Surrogate-model predictions

theta-aluminum oxide, substitutional arsenic on the oxygen site paired with substitutional chlorine on the oxygen site
functional: estimated HSE06
remark: shallow levels aren't counted
transition level ε(3+/2+) measured from the VBM: 0.81 eV